Estimates from a network trained on simulations for real and hypothetical materials (not first-principles results).

We ran ML-DFT-r2SCAN on Cs3NaSb2F9 in P-3m1 and found that its estimated band gap is 0.00 eV.